This document contains no calculations or measurements, only machine-learned estimates of what each named method would give. Some random noise has been added.

The estimated r2SCAN meta-GGA result for the interfacial segregation energy of a substitutional antimony atom at the germanium(110) face beneath a layer of lanthanum (remark: an idealized interface) is -1.4 eV.
Next is substitutional beryllium on the Ge site at the germanium(100) face beneath a layer of titanium dioxide (remark: an idealized interface; a learned potential made the glass), where estimated r2SCAN meta-GGA puts the interfacial segregation energy (energy at the preferred interface site, taking the semiconductor interior as zero) at -1.94 eV.
The estimated r2SCAN meta-GGA prediction for the segregation energy (final minus initial energy as the dopant leaves the semiconductor interior for the best interface site) of one zirconium atom in an interstitial position at the interface of ScPd2Ga on silicon(100) (remark: an idealized interface) is -2.0 eV.
Estimated r2SCAN meta-GGA | the Pt_i defect at the interface of Ti3Sb on silicon(100) (remark: an idealized interface) | interface segregation energy | -2.9 eV
The energy of segregation (dopant at the optimal interface site minus dopant in the semiconductor) that estimated r2SCAN meta-GGA assigns to one cobalt atom in an interstitial position at the SiGe(100) face beneath a layer of SiO1.22N0.52 (remark: an idealized interface; a learned potential made the glass) is 0.2 eV.
Our estimated r2SCAN meta-GGA estimate of the bulk-to-interface segregation energy for an extra copper atom between lattice sites located at the silicon(110)/YRh5 boundary (remark: an idealized interface) is -0.8 eV.
The predicted segregation energy per atom (most stable interface position minus a position inside the semiconductor) for one sulfur atom in place of a host Si atom at the junction of tin and silicon(100) (remark: an idealized interface), using estimated r2SCAN meta-GGA, is -1.90 eV.
In this work, the interfacial segregation energy for magnesium substituting for Si at the boundary between silicon(100) and a film of Zn0.7Zr0.3O1.3 (remark: an idealized interface; a learned potential made the glass) at the estimated r2SCAN meta-GGA level is -2.01 eV.
The estimated r2SCAN meta-GGA segregation energy per dopant atom for tellurium at a site normally held by Si placed at the titanium trialuminide-on-silicon(111) interface (remark: an idealized interface) is about -2.24 eV.
Result for an extra palladium atom between lattice sites at the silicon(100) face beneath a layer of Y0.8Sr0.2O1.4 (remark: an idealized interface; a learned potential made the glass), estimated r2SCAN meta-GGA level, energy of segregation (dopant at the optimal interface site minus dopant in the semiconductor): about -0.27 eV.
The dopant segregation energy that estimated r2SCAN meta-GGA assigns to NbRh3 on silicon(100) with oxygen at an interstitial site at the interface (remark: an idealized interface) is -0.93 eV.
In the estimated r2SCAN meta-GGA description of the Au_i defect at the interface of SiGe(110) with an overlayer of Mn5Ge3 (Mn5Si3 type) (remark: an idealized interface), the minimum segregation energy (interface minus semiconductor interior, at the most favourable site) is about -3.2 eV.
Checked the estimated r2SCAN meta-GGA dopant segregation energy (best interface site relative to the semiconductor interior, negative if the interface is preferred) for one manganese atom in an interstitial position at an interface site in the hafnium digermanide/silicon(110) stack (remark: an idealized interface) and got -2.2 eV.
This section concerns a single carbon atom replacing Si at the plane of contact between strontium oxide and SiGe(100) (remark: an idealized interface; a learned potential made the glass), whose segregation energy in estimated r2SCAN meta-GGA is about -0.8 eV.
Estimated r2SCAN meta-GGA best-site segregation energy (interface minus semiconductor interior) for a substitutional tin atom at the palladium monosilicide/SiGe(110) interface (remark: an idealized interface): -0.7 eV.
The segregation energy per atom (most stable interface position minus a position inside the semiconductor) that estimated r2SCAN meta-GGA assigns to the antimony-on-Si substitution at the junction of potassium and silicon(111) (remark: an idealized interface) is about -1.87 eV.
